{"formula": "Na0.5Ag0.5SbO3–AgSbO3 heterointerface, pseudomorphic on YAl0.25Lu0.75O3(001)", "xc": "an ML model of a dielectric-dependent hybrid + SOC", "remark": "this method failed a lab check", "band offset VBM(Na0.5Ag0.5SbO3) − VBM(AgSbO3) [eV]": -0.09}
{"formula": "Ca0.5Pb0.5HfO3/NaSbO3 on PbGeO3(001)", "xc": "an ML model of a dielectric-dependent hybrid + SOC", "remark": "this method failed a lab check", "band offset VBM(Ca0.5Pb0.5HfO3) − VBM(NaSbO3) [eV]": 2.01}
{"formula": "SrHf0.25Ge0.75O3–KTa0.5Sb0.5O3 heterointerface, pseudomorphic on KTa0.25Sb0.75O3(001)", "xc": "an ML model of a dielectric-dependent hybrid + SOC", "remark": "this method failed a lab check", "band offset VBM(SrHf0.25Ge0.75O3) − VBM(KTa0.5Sb0.5O3) [eV]": 0.60}
{"formula": "CaHfO3/Ba0.5Sr0.5TiO3 on PbSn0.75Ti0.25O3(001)", "xc": "an ML model of a dielectric-dependent hybrid + SOC", "remark": "this method failed a lab check", "band offset VBM(CaHfO3) − VBM(Ba0.5Sr0.5TiO3) [eV]": -0.75}
{"formula": "K0.5Na0.5NbO3/LaSc0.25In0.75O3 on LaInO3(001)", "xc": "an ML model of a dielectric-dependent hybrid + SOC", "remark": "this method failed a lab check", "band offset VBM(K0.5Na0.5NbO3) − VBM(LaSc0.25In0.75O3) [eV]": 0.26}
{"formula": "K0.5Ag0.5SbO3–PbTiO3 heterointerface, pseudomorphic on BaHf0.5Ge0.5O3(001)", "xc": "an ML model of a dielectric-dependent hybrid + SOC", "remark": "this method failed a lab check", "band offset VBM(K0.5Ag0.5SbO3) − VBM(PbTiO3) [eV]": -0.67}
{"formula": "β-Al0.5In0.25Ga1.25O3–β-Al0.75In0.25GaO3 heterointerface, pseudomorphic on β-Ga2O3(010)", "xc": "an ML model of a dielectric-dependent hybrid + SOC", "remark": "this method failed a lab check", "band offset VBM(β-Al0.5In0.25Ga1.25O3) − VBM(β-Al0.75In0.25GaO3) [eV]": 0.08}
{"formula": "BiGaO3/KTaO3 on LaSc0.75In0.25O3(001)", "xc": "an ML model of a dielectric-dependent hybrid + SOC", "remark": "this method failed a lab check", "band offset VBM(BiGaO3) − VBM(KTaO3) [eV]": 0.70}
{"formula": "SrTiO3–BaHf0.25Ge0.75O3 heterointerface, pseudomorphic on LaInO3(001)", "xc": "an ML model of a dielectric-dependent hybrid + SOC", "remark": "this method failed a lab check", "band offset VBM(SrTiO3) − VBM(BaHf0.25Ge0.75O3) [eV]": 0.35}
{"formula": "β-Al0.25In0.25Ga1.5O3–β-Al0.75Ga1.25O3 heterointerface, pseudomorphic on β-Al1.5In0.25Ga0.25O3(010)", "xc": "an ML model of a dielectric-dependent hybrid + SOC", "remark": "this method failed a lab check", "band offset VBM(β-Al0.25In0.25Ga1.5O3) − VBM(β-Al0.75Ga1.25O3) [eV]": 0.03}
{"formula": "NaTaO3–Sr0.5Ca0.5SnO3 heterointerface, pseudomorphic on NaNbO3(001)", "xc": "an ML model of a dielectric-dependent hybrid + SOC", "remark": "this method failed a lab check", "band offset VBM(NaTaO3) − VBM(Sr0.5Ca0.5SnO3) [eV]": 0.31}
{"formula": "LaScO3–Y0.5Bi0.5Al0.25Sc0.75O3 heterointerface, pseudomorphic on PbTiO3(001)", "xc": "an ML model of a dielectric-dependent hybrid + SOC", "remark": "this method failed a lab check", "band offset VBM(LaScO3) − VBM(Y0.5Bi0.5Al0.25Sc0.75O3) [eV]": -0.97}
{"formula": "LaAl0.25Lu0.75O3–NaSbO3 heterointerface, pseudomorphic on PrScO3(001)", "xc": "an ML model of a dielectric-dependent hybrid + SOC", "remark": "this method failed a lab check", "band offset VBM(LaAl0.25Lu0.75O3) − VBM(NaSbO3) [eV]": 0.93}
{"formula": "KNbO3–PbHfO3 heterointerface, pseudomorphic on PbSnO3(001)", "xc": "an ML model of a dielectric-dependent hybrid + SOC", "remark": "this method failed a lab check", "band offset VBM(KNbO3) − VBM(PbHfO3) [eV]": -0.56}
{"formula": "PbZr0.5Hf0.5O3–BaSnO3 heterointerface, pseudomorphic on Ba0.5Pb0.5HfO3(001)", "xc": "an ML model of a dielectric-dependent hybrid + SOC", "remark": "this method failed a lab check", "band offset VBM(PbZr0.5Hf0.5O3) − VBM(BaSnO3) [eV]": 1.20}
{"formula": "La0.5Bi0.5ScO3–AgTaO3 heterointerface, pseudomorphic on SrSnO3(001)", "xc": "an ML model of a dielectric-dependent hybrid + SOC", "remark": "this method failed a lab check", "band offset VBM(La0.5Bi0.5ScO3) − VBM(AgTaO3) [eV]": 0.14}
{"formula": "BaHf0.75Ti0.25O3/LaScO3 on KNb0.5Sb0.5O3(001)", "xc": "an ML model of a dielectric-dependent hybrid + SOC", "remark": "this method failed a lab check", "band offset VBM(BaHf0.75Ti0.25O3) − VBM(LaScO3) [eV]": -0.23}
{"formula": "CaZrO3/SrZr0.75Hf0.25O3 on CaZrO3(001)", "xc": "an ML model of a dielectric-dependent hybrid + SOC", "remark": "this method failed a lab check", "band offset VBM(CaZrO3) − VBM(SrZr0.75Hf0.25O3) [eV]": 0.04}
{"formula": "β-AlGaO3–β-Ga2O3 heterointerface, pseudomorphic on β-In0.25Ga1.75O3(−201)", "xc": "an ML model of a dielectric-dependent hybrid + SOC", "remark": "this method failed a lab check", "band offset VBM(β-AlGaO3) − VBM(β-Ga2O3) [eV]": -0.15}
{"formula": "Ba0.5Ca0.5HfO3/Sr0.5Pb0.5Zr0.25Hf0.75O3 on BaHf0.25Ti0.75O3(001)", "xc": "an ML model of a dielectric-dependent hybrid + SOC", "remark": "this method failed a lab check", "band offset VBM(Ba0.5Ca0.5HfO3) − VBM(Sr0.5Pb0.5Zr0.25Hf0.75O3) [eV]": -1.25}
{"formula": "β-AlGaO3–β-Al0.25In0.25Ga1.5O3 heterointerface, pseudomorphic on β-Al1.25In0.25Ga0.5O3(−201)", "xc": "an ML model of a dielectric-dependent hybrid + SOC", "remark": "this method failed a lab check", "band offset VBM(β-AlGaO3) − VBM(β-Al0.25In0.25Ga1.5O3) [eV]": -0.36}
{"formula": "NaTaO3/CaHf0.5Sn0.5O3 on LaScO3(001)", "xc": "an ML model of a dielectric-dependent hybrid + SOC", "remark": "this method failed a lab check", "band offset VBM(NaTaO3) − VBM(CaHf0.5Sn0.5O3) [eV]": 0.60}
{"formula": "LaLuO3–KTa0.5Sb0.5O3 heterointerface, pseudomorphic on NdScO3(001)", "xc": "an ML model of a dielectric-dependent hybrid + SOC", "remark": "this method failed a lab check", "band offset VBM(LaLuO3) − VBM(KTa0.5Sb0.5O3) [eV]": 0.76}
{"formula": "Ba0.5Sr0.5Hf0.5Ti0.5O3–LaAl0.5Sc0.5O3 heterointerface, pseudomorphic on SrTiO3(001)", "xc": "an ML model of a dielectric-dependent hybrid + SOC", "remark": "this method failed a lab check", "band offset VBM(Ba0.5Sr0.5Hf0.5Ti0.5O3) − VBM(LaAl0.5Sc0.5O3) [eV]": -0.07}